Formula	Space group	Case	Method	Remark	Result
tetragonal Co$_2$FeMn$_{12}$Ge$_3$	P4$_2$/mmc	-	ML-r²SCAN	without LO-TO splitting	top optical phonon 302 cm⁻¹
Sr7La4Al6Au7	P-1	-	ML-r²SCAN	-	plasma frequency 1.84 eV
Sb in W at 700 K	-	-	ML-r²SCAN	-	free energy of segregation to grain boundaries -1.83 eV
orthorhombic HfTe$_5$(010)/cubic CsBr(110) interface	-	-	ML-r2SCAN+rVV10	this method failed a lab check	work of separation 0.21 J/m²
melt-quenched amorphous iron-cobalt-boron-phosphorus (64 at.% Fe, 13 at.% Co, 4 at.% B and 19 at.% P)	-	-	ML-r²SCAN	a learned potential made the glass; the modulus is about 15% above a fully relaxed glass's	Young's modulus 151 GPa
BaCu2GeS4	P3121	Si on Ge's site, in the growth that favours it most	ML-r2SCAN with HSE06 band edges	further charges may be stable	formation energy with Fermi level in mid gap -0.01 eV
orthorhombic WZr$_3$N$_6$	Cmc2$_1$	-	ML-r²SCAN	-	mean electron mass 1.19 electron masses
Cu2CdSiTe2S2	Fmm2	Gd on Cd's site	ML-r2SCAN with HSE06 band edges	further charges may be stable; 4f levels left out	transition level above valence band (+1/0) 1.13 eV
K2CdBr4	P21	-	ML-r2SCAN+rVV10	-	hole mass 2.57 m_e
glassy Y$_{15.4}$Si$_{10.4}$Ta$_{5.4}$Al$_{4.7}$O$_{64.2}$	-	-	ML-HSE06	a learned potential made the glass	predicted gap with tail states 5.30 eV
rhombohedral Ni$_3$Se$_2$(01$\bar{1}$2) contact to cubic Ge(110)	-	-	ML-r2SCAN+rVV10 with HSE06 band edges	this method failed a lab check	electron barrier 0.69 eV
tetragonal ZrO$_2$(001) on a monoclinic Ba$_2$Bi$_2$O$_5$(100) substrate	-	-	ML-r2SCAN+rVV10 with HSE06 band edges	-	valence offset (film less substrate) -1.68 eV
cubic Zr$_2$LiS$_4$ (310) surface	Fd$\bar{3}$m	-	ML-r2SCAN+rVV10	-	work function 4.38 eV
cubic BiK$_3$S$_3$	P2$_1$3	-	ML-r2SCAN+rVV10	-	shear modulus 10.4 GPa
cubic RuAl(110) contact to monoclinic PbTi$_3$O$_7$(100)	-	-	ML-r2SCAN+rVV10 with HSE06 band edges	this method failed a lab check	electron barrier 0.86 eV
monoclinic CdCa$_9$O$_{10}$	C2/m	-	ML-r²SCAN	-	energy of formation -3.01 eV per atom